Estimates, from a fitted model

# ML-estimated volume per atom [Å³]
SrPd0.85Ni0.15In2 is 24
SrP2(HO2)4 is 10.7
YbCrTeO6 (P-31c, trigonal) is 11.9
Be3Fe4Ge3SO12 (P-43n, cubic) is 12.7
PrAsNi is 19.7
Gd2MgSi2 is 22
PrSi4 is 19.5
NaInScP2HO9 is 11.6
ZrSe2Br12 is 34
Hf4Pt2N is 16.7
Rb2Fe2S3O12 is 14.0
CoF5C5O6 (P21/c, monoclinic) is 13.3
SbSOF9 is 15.1
Re2MgH8O12 is 11.2
CsTeF5 is 19.7
Ti0.52Zr0.48Te2 is 28
K5GeAs3 is 32
YRh3O6 is 11.2
K2B12S8I12O17 is 23
BLi10C4N3 is 10.8
B3H3N is 9.5
H6PtN2F2 is 9.0
Cd0.6Ca0.4O is 13.4
H8C4SeS2Br6O5 is 17.1
BeWN2 is 8.7
Ba3WN4 is 21
C3H6V3TeN4Cl3 (P-1, triclinic) is 14.1
CeNiAsSe is 20
HfCd is 21
Cs3YbGe2O7 is 18.8
GaP3 is 17.9
SrBi2 is 33